Estimates for ideal, clean interfaces

At the ML-r2SCAN+rVV10 level, an Ac(111) [Fm-3m]/SrTl(110) [Pm-3m] stack shows a work of separation of 1.3 J/m². At the ML-r2SCAN+rVV10 level, a ZrIr3(110) [Pm-3m]/Ti3AlN(110) [Pm-3m] stack shows a work of separation of 7.2 J/m². According to ML-r2SCAN+rVV10, a Pd2Ge(11-21) [P-62m]/MoS2(0001) [R3m] stack (remark: this method failed a lab check: work of separation) has a work of separation of 0.6 J/m². At the ML-r2SCAN+rVV10 level, an YGa2(0001) [P6/mmm]/BeTe(111)A [F-43m] stack (remark: this method failed a lab check: work of separation) shows a work of separation of 2.3 J/m². At the ML-r2SCAN+rVV10 level, a MoSi2(110) [I4/mmm]/SnTe(111) [Fm-3m] stack (remark: this method failed a lab check: work of separation) shows a work of separation of 1.2 J/m². According to ML-r2SCAN+rVV10, a MgPd(110) [Pm-3m]/TiC(100) [Fm-3m] stack has a work of separation of 1.9 J/m². At the ML-r2SCAN+rVV10 level, I4/mmm Pa(110) on I4/mcm Cr5B3(001) shows a work of separation of 5.1 J/m². At the ML-r2SCAN+rVV10 level, Fd-3m ZrW2(111) on Pa-3 PdSb2(100) shows a work of separation of 3.4 J/m². According to ML-r2SCAN+rVV10, a CuAl2(110) [I4/mcm]/Ru5Si3(100) [Pbam] stack has a work of separation of 4.2 J/m². According to ML-r2SCAN+rVV10, a RuAl(100) [Pm-3m]/NbB2(10-11) [P6/mmm] stack has a work of separation of 5 J/m². At the ML-r2SCAN+rVV10 level, a HoMg(100) [Pm-3m]/W(111) [Im-3m] stack shows a work of separation of 3.7 J/m². At the ML-r2SCAN+rVV10 level, Pnnm Zr2Se(100) on I4/mmm BaO2(001) (remark: this method failed a lab check: work of separation) shows a work of separation of 2.2 J/m². At the ML-r2SCAN+rVV10 level, a Ti2C(111) [Fd-3m]/Yb(110) [Fm-3m] stack shows a work of separation of 2.2 J/m². According to ML-r2SCAN+rVV10, a CdTe(100) [F-43m]/AgScO2(01-12) [R-3m] stack has a work of separation of 0.6 J/m². According to ML-r2SCAN+rVV10, a Ru7B3(11-20) [P63mc]/LaAlO3(11-20) [R-3c] stack (remark: this method failed a lab check: work of separation) has a work of separation of 1.7 J/m². At the ML-r2SCAN+rVV10 level, an Al(100) [Fm-3m]/KBiS2(10-14) [R-3m] stack (remark: this method failed a lab check: work of separation) shows a work of separation of 0.7 J/m².